These calculated values have been blurred a little, so none is exact

compound & space group & system & theory & migration barrier (within the (1 0 0) plane) [eV] \\
\hline
ZrO$_2$ & P2$_1$/c & Ni interstitial migration, monoclinic, charge state 0 & approximate DFT-HSE06 & 1.38 \\